Machine-learning estimates for real and hypothetical materials (not first-principles results).

Within ML-r²SCAN+rVV10 with HSE06 band edges, F-43m GaSb(110) on P42/mnm MgF2(100) is found to have a VBO (GaSb − MgF2) of 6.82 eV.

Within ML-r²SCAN, La9YSn2 (Amm2) is found to have a bulk modulus B0 of 34.2 GPa.

C6H2Cs2In2O4 (Pnma) was studied in ML-r²SCAN+rVV10, where its effective mass (holes) equals 4.9 mₑ.

Within ML-RPBE, the Pd6AlSb2 (10-10) surface (P-62m) is found to have a RPBE-calculated hydrogen adsorption energy ΔE_H* of -0.22 eV.

Within ML-r²SCAN+U, Ti2GeO6 (Pnnm) is found to have an estimated band gap Eg of 2.35 eV.

Y6Ni2Al (Immm) was studied in ML-r²SCAN, where its ωp equals 1.59 eV.

The (001) surface of Ti8O5 (P-4m2) was studied in ML-RPBE, where its RPBE-calculated nitrogen adsorption energy ΔE_N* equals -2.82 eV.

a-As-Sb-Te-Si (20 at.% Sb, 15 at.% Te and 11 at.% Si, balance As) was studied in ML-r²SCAN with HSE06's shift (remark: a learned potential made the glass; this method failed a lab check), where its estimated Tauc bandgap Eg equals 0.59 eV.